{"formula": "hexagonal InN(11-20)/trigonal Se(10-10) heterojunction", "xc": "ML-r2SCAN+rVV10 with HSE06 band edges", "valence offset (film less substrate) [eV]": -0.79}
{"formula": "P42/mnm ZnF2(100) on C2/c BiVO4(010)", "xc": "ML-r2SCAN+rVV10 with HSE06 band edges", "valence offset (film less substrate) [eV]": -1.94}
{"formula": "rhombohedral KLaTe2(10-14)/tetragonal Sr4As2O(001) heterojunction, lattice match 2", "xc": "ML-r2SCAN+rVV10 with HSE06 band edges", "valence offset (film less substrate) [eV]": -0.53}
{"formula": "P-6m2 InSe(0001) on C2/c VS4(11-1)", "xc": "ML-r2SCAN+rVV10 with HSE06 band edges", "valence offset (film less substrate) [eV]": -0.14}
{"formula": "α-Bi2Ti4O11(20-1)/cubic SrSnO3(110) heterojunction", "xc": "ML-r2SCAN+rVV10 with HSE06 band edges", "valence offset (film less substrate) [eV]": 0.52}
{"formula": "monoclinic As2Te3(001)/hexagonal WS2(0001) heterojunction", "xc": "ML-r2SCAN+rVV10 with HSE06 band edges", "valence offset (film less substrate) [eV]": 0.56}
{"formula": "orthorhombic antiperovskite Sr3SiO(100)/tetragonal Zr3GeO8(001) heterojunction", "xc": "ML-r2SCAN+rVV10 with HSE06 band edges", "valence offset (film less substrate) [eV]": 4.98}
{"formula": "orthorhombic Ag2GeS3(100)/cubic ZnSe(110) heterojunction", "xc": "ML-r2SCAN+rVV10 with HSE06 band edges", "valence offset (film less substrate) [eV]": -0.22}